# ML estimates for possibly hypothetical materials

Q: What does ML-DFT-r2SCAN give for ZnCu2Ca2 [Fm-3m, No. 225]?
A: The estimated band gap is 0.00 eV.

Q: What does ML-DFT-HSE06 give for the (101) surface plane of SeO2 (selenium(IV) oxide) [Pnma, No. 62] (from the bulk band edges)?
A: The E_vac − E_VBM is 8.64 eV.

Task: estimate the ML-DFT-HSE06 result for Mg on Dy's site in Dy2OS2 [P21/c] (remark: further charges may be stable; 4f levels left out).
Answer: acceptor level (-/0) above E_v 0.30 eV

Q: What does ML-r2SCAN+rVV10 with HSE06 band edges give for Sn(100) on La2SiO5(100) (X1 oxyorthosilicate structure)?
A: The n-SBH is 2.58 eV.

Q: What does ML-DFT-HSE06 give for ZnHg2Cs2GeSb4 [P3m1, No. 156]?
A: The estimated band gap is 0.00 eV.

Task: estimate the ML-r2SCAN+U and HSE06 result for InI3O8 [P-3, No. 147].
Answer: static dielectric constant 12.0

Task: estimate the ML-DFT-r2SCAN result for the interchange of one Pt atom and one La atom in La16AgSnGe14Pt7 [P41212, No. 92] (charge: 0).
Answer: total energy change on exchanging the positions of two nearby atoms 3.40 eV

Q: What does ML-DFT-r2SCAN give for CeBa12C3N13 [Cc, No. 9]?
A: The hole effective mass is 6.1 m_0.

Task: estimate the ML-HSE06 + spin-orbit coupling result for In0.0625Ga0.9375As0.5625Sb0.4375/Mg0.125Cd0.875Se, coherently strained to (001)-oriented Zn0.575Cd0.425Se (remark: this method failed a lab check).
Answer: valence band offset E_v(In0.0625Ga0.9375As0.5625Sb0.4375) − E_v(Cd0.875Mg0.125Se) 1.23 eV

Q: What does ML-DFT-r2SCAN give for In9Ag5Pt18 [Fm-3m]?
A: The estimated band gap is 0.00 eV.

Q: What does ML-DFT-r2SCAN give for the (201) surface plane of Ag2V2YGdSO9 [C2, No. 5]?
A: The E_vac − E_VBM is 5.59 eV.

Q: What does ML-DFT-PBEsol give for Cr3HfGe2 [P63/mmc, No. 194]?
A: The shear modulus is 78 GPa.